Surrogate-model predictions

tetragonal NbP(101) on top of orthorhombic Rh2S3(010) was studied in ML-r2SCAN+rVV10 (remark: this method failed a lab check: work of separation), where its interfacial work of separation equals 2.91 J m-2.
Fm-3m Fe3Al(110) on P6/mmm BaAg5(0001) was studied in ML-r2SCAN+rVV10, where its interfacial work of separation equals 2.35 J m-2.
tetragonal Pt3Ge(101) on top of rhombohedral HgIn(10-14) was studied in ML-r2SCAN+rVV10, where its interfacial work of separation equals 2.21 J m-2.
Within ML-r2SCAN+rVV10, bcc V(100) on top of cubic ScSe(100) is found to have an interfacial work of separation of 1.87 J m-2.
Within ML-r2SCAN+rVV10, cubic Fe(110) on top of monoclinic Nb2Se(100) is found to have an interfacial work of separation of 3.05 J m-2.
orthorhombic CrB(021) on top of rhombohedral LiCoO2(0001) was studied in ML-r2SCAN+rVV10 (remark: this method failed a lab check: work of separation), where its interfacial work of separation equals 1.08 J m-2.
Within ML-r2SCAN+rVV10, orthorhombic LaAsTe(001) on top of tetragonal Ba2HfS4(110) is found to have an interfacial work of separation of 0.76 J m-2.
Within ML-r2SCAN+rVV10, rutile RuO2(100) on top of orthorhombic W2C(101) is found to have an interfacial work of separation of 4.18 J m-2.
hexagonal SrAg5(10-10) on top of L10 MnPt(101) was studied in ML-r2SCAN+rVV10, where its interfacial work of separation equals 2.31 J m-2.
orthorhombic PdF4(110) on top of rhombohedral AgScO2(0001) was studied in ML-r2SCAN+rVV10, where its interfacial work of separation equals 1.67 J m-2.
Within ML-r2SCAN+rVV10, P213 CoSi(110) on P-6m2 TaN(10-10) is found to have an interfacial work of separation of 1.65 J m-2.
R-3 Pd20Te7(11-20) on I41md TaAs(103) was studied in ML-r2SCAN+rVV10, where its interfacial work of separation equals 1.97 J m-2.
Within ML-r2SCAN+rVV10, P63/mmc Cr2AlC(10-10) on P4/nmm PrOBr(001) (remark: this method failed a lab check: work of separation) is found to have an interfacial work of separation of 0.27 J m-2.
cubic Ir(110) on top of TiSi2(001) [Fddd] was studied in ML-r2SCAN+rVV10, where its interfacial work of separation equals 5.13 J m-2.
Within ML-r2SCAN+rVV10, tetragonal AlInP2(100) [zincblende (110)] on top of orthorhombic antiperovskite Sr3SiO(100) is found to have an interfacial work of separation of 1.03 J m-2.
Within ML-r2SCAN+rVV10, orthorhombic Sb2Se3(101) on top of tetragonal AgLaOS(001) is found to have an interfacial work of separation of 0.68 J m-2.
Fm-3m HfB12(100) on Pm-3m YMg(110) was studied in ML-r2SCAN+rVV10, where its interfacial work of separation equals 3.46 J m-2.
F-43m InP(110) on Pnma LaInO3(110) was studied in ML-r2SCAN+rVV10, where its interfacial work of separation equals 1.13 J m-2.
hexagonal Tc(10-11) on top of rhombohedral ZnSnF6(01-12) was studied in ML-r2SCAN+rVV10 (remark: this method failed a lab check: work of separation), where its interfacial work of separation equals 0.85 J m-2.
α-CdP2(010) on top of tetragonal Ca4As2O(001) was studied in ML-r2SCAN+rVV10, where its interfacial work of separation equals 0.8 J m-2.
bcc Na(100) on top of cubic TmAu(110) was studied in ML-r2SCAN+rVV10, where its interfacial work of separation equals 0.93 J m-2.
Within ML-r2SCAN+rVV10, rhombohedral Ti8C5(0001) on top of orthorhombic BaI2(001) (remark: this method failed a lab check: work of separation) is found to have an interfacial work of separation of 1.11 J m-2.
Within ML-r2SCAN+rVV10, bcc Mo(110) on top of rhombohedral LaAlO3(11-20) (remark: this method failed a lab check: work of separation) is found to have an interfacial work of separation of 1.83 J m-2.
cubic NaCl(100) on top of trigonal HfSe2(0001) was studied in ML-r2SCAN+rVV10, where its interfacial work of separation equals 0.2 J m-2.